Task: estimate the ML-r2SCAN, quasi-harmonic to first order result for ScVN2 (space group P4/mmm).
Answer: mean linear thermal expansion coefficient at room temperature from r2SCAN 8.1 ppm/K

Q: What does ML-r2SCAN, quasi-harmonic to first order give for Y2Co3Rh3Au10 (space group C2)?
A: The mean linear thermal expansion coefficient at room temperature from r2SCAN is 13.4 ppm/K.

Task: estimate the ML-r2SCAN, quasi-harmonic to first order result for Ta3ZnAs (space group Cmcm).
Answer: mean linear thermal expansion coefficient at room temperature from r2SCAN 7.7 ppm/K

Task: estimate the ML-r2SCAN, quasi-harmonic to first order result for RaCe8Hf4Cu2O27 (space group Pmmn).
Answer: mean linear thermal expansion coefficient at room temperature from r2SCAN 9.3 ppm/K

Task: estimate the ML-r2SCAN, quasi-harmonic to first order result for ZrTi2O (space group Cmmm).
Answer: mean linear thermal expansion coefficient at room temperature from r2SCAN 7.0 ppm/K

Q: What does ML-r2SCAN, quasi-harmonic to first order give for Y6ZnS5 (space group P63/mmc)?
A: The mean linear thermal expansion coefficient at room temperature from r2SCAN is 11.2 ppm/K.

Task: estimate the ML-r2SCAN, quasi-harmonic to first order result for ordered Ba0.25Ca0.75O (space group R-3m).
Answer: mean linear thermal expansion coefficient at room temperature from r2SCAN 13.7 ppm/K

Q: What does ML-r2SCAN, quasi-harmonic to first order give for LaFeGaC (space group P-6m2)?
A: The mean linear thermal expansion coefficient at room temperature from r2SCAN is 10.0 ppm/K.

Task: estimate the ML-DFT-r2SCAN result for Y5Mg6Al51Ga3 (space group P63/mcm).
Answer: average linear thermal expansion coefficient at room temperature 15.6 ppm/K

Q: What does ML-r2SCAN, quasi-harmonic to first order give for Mn2GeSi3 (space group Pmma)?
A: The mean linear thermal expansion coefficient at room temperature from r2SCAN is 10.1 ppm/K.

Task: estimate the ML-DFT-r2SCAN result for Pd3Ge4 (space group C2/m).
Answer: average linear thermal expansion coefficient at room temperature 14.2 ppm/K

Q: What does ML-r2SCAN, quasi-harmonic to first order give for Ti2WC3 (space group P-3m1)?
A: The mean linear thermal expansion coefficient at room temperature from r2SCAN is 6.1 ppm/K.